These calculated values have been blurred a little, so none is exact

When nitrogen replacing oxygen complexed with a lithium interstitial in quartz (O2Si) (space group P3_221) is calculated with approximate HSE06 (remark: the host may rearrange around N_O–Li_i(-2); some electrons of N_O–Li_i(-2) may be the host's own), the transition level above valence band (0/-2) is 7.83 eV.

We ran approximate HSE06 on calcium replacing zirconium complexed with chlorine replacing oxygen in monoclinic O2Zr (space group P2_1/c) (remark: the host may rearrange around Ca_Zr(0)) and found that its binding energy (positive if they attract) (between neutral defects) is 4.29 eV.

We ran approximate HSE06 on silicon replacing hafnium complexed with yttrium replacing hafnium in ferroelectric orthorhombic HfO2 and found that its binding energy (positive if they attract) (Fermi level at the conduction band's bottom) is 0.15 eV.

When carbon replacing oxygen complexed with indium replacing gallium in beta-Ga2O3 is calculated with approximate HSE06, the binding energy (positive if they attract) (C_O(0) + In_Ga(0) → C_O–In_Ga(0)) is -0.32 eV.

When B on Ga's site next to Ca on Ga's site in wurtzite GaN (space group P63mc) is calculated with approximate HSE06, the transition level below conduction band (0/-1) is 1.75 eV.